Surrogate-model predictions for materials that may not exist (not simulated directly).

[ML-r²SCAN] bcc tungsten, dilute Ge impurity: impurity solution energy relative to its pure element = 1.20 eV
[ML-HSE06] CuScO2 (R-3m), interstitial H (remark: further charges may be stable): (-1/0) defect level above the top of the valence band = 2.08 eV
[an ML model of the study of a defect (r2SCAN, against HSE06's band edges)] LiK2BO3 (C2, No. 5), magnesium at the lithium position (Mg_{Li}) (remark: further charges may be stable): defect formation energy at mid-gap under the most favorable growth conditions = 0.01 eV
[ML-HSE06] Tl2Co(WO4)2·6H2O (P2_1/c, No. 14): estimated band gap = 4.24 eV
[ML-RPBE] CuYGe (Imm2, No. 44), (031) surface plane: DFT (RPBE) adsorption energy for H* = -0.73 eV
[ML-r²SCAN] Co3Ti2P5 (P2_1/c, No. 14), (110) surface plane: workfunction = 4.83 eV
[ML-r²SCAN] WMnNdNaO6 (P2_1, No. 4): ΔH_f = -2.66 eV atom⁻¹
[ML-r²SCAN] tin in tantalum at 450 K: ΔG_seg (bulk → GB) = -0.46 eV
[ML-r²SCAN] PdLa2SiO6 (P-1, No. 2) (remark: without LO-TO splitting): highest-frequency Γ mode without LO–TO splitting = 897 cm-1
[ML-r²SCAN] AlGaSiO4 (Pna2_1, No. 33): electron effective mass = 0.96 m₀
[ML-r²SCAN] Al17O21N3 (Cm, No. 8) (remark: without LO-TO splitting): highest-frequency Γ mode without LO–TO splitting = 945 cm-1
[ML-PBE0] ZrO2 (zirconia) (P2_1/c, No. 14), gallium at the zirconium position (Ga_{Zr}) (remark: further charges may be stable): (0/+1) defect level above the top of the valence band = 0.94 eV